Learned estimates of DFT results for real and hypothetical materials (not first-principles results).

Calculations on the tetragonal NbAs(101)/trigonal TiTe2(0001) interface with ML-r2SCAN+rVV10 (remark: this method failed a lab check) yield a work of separation of 0.99 J/m².

Calculations on KNbO3/BaGeO3 on NaNbO3(001) with an ML model of a dielectric-dependent hybrid + spin-orbit coupling (remark: this method failed a lab check) yield a hole barrier from the first layer into the second of -0.29 eV.